Machine-learning estimates, not calculations

| compound | symmetry | system | theory | energy barrier for diffusion (excluding formation) [eV] |
|---|---|---|---|---|
| SiC | P63mc | vacancy-mediated Na diffusion, 4H, on Si's site, paired with a vacancy of Si, charge +1 | surrogate r2SCAN | 4.85 |